Surrogate-model predictions

1. cubic YSb(100)/hexagonal MoTe₂(0001) interface: ML-predicted r2SCAN+rVV10 (remark: this method failed a lab check: work of separation) work of separation per unit area 0.38 J/m^2
2. orthorhombic Nb₂C(100)/orthorhombic TlAgTe(100) interface: ML-predicted r2SCAN+rVV10 (remark: this method failed a lab check: work of separation) work of separation per unit area 2.15 J/m^2